Compound & Symmetry & Functional & Im ε$_{inter}$ at ħω = 3 eV \\
\hline
MgAu$_{6}$Ga$_{2}$ & Amm2, No. 38 & ML-r²SCAN & 7.79 \\
La$_{2}$Cu$_{4}$AlGe$_{3}$ & P$\bar{4}$m2, No. 115 & ML-r²SCAN & 12.8 \\
WTaMg$_{4}$ & F$\bar{4}$3m, No. 216 & ML-r²SCAN & 17.4 \\
Sr$_{2}$Mg$_{3}$Rh$_{2}$ & C2/m, No. 12 & ML-r²SCAN & 8.2 \\